Estimates, from a fitted model

# ML-estimated energy gap [electron volts]; ML-estimated melting point [K]; ML-estimated shear modulus [gigapascals]
CuGaAlO4: 2.6 1677 79
Cu0.645Ga0.246Sc0.369Ge0.38Te2: 0.49 1052 19.4
CdYCsTe3: 1.8 1339 11.8
Ru7IrS16: 1.3 1786 123
CsSn0.48Ge0.52Br3: 2.0 702 8.1
Sr2Cr4Co2Ag4O19: 1.3 1164 26.1
Na5.2Ag0.8CrF12: 2.9 698 15.8
Ba1.1Ga1.8Ge0.09Si0.01O4: 4.7 1818 36.6
Cs4Zr3Se15: 1.8 1104 10.8
Li4.75K0.25AsO5: 5.6 1258 40.6
Cu0.92Ag0.08I: 3.0 838 13.7
Rb2NaAg2.25Sc0.75C6N6: 3.6 719 11.7
ScFe3S6: 0.47 1395 29.0
Sr3Nd2Bi4O12: 2.8 1523 36.5
Mg0.5Cu0.5MoO4: 2.3 1364 33.9
Li0.9H0.1P3CoO9: 4.4 1058 38.4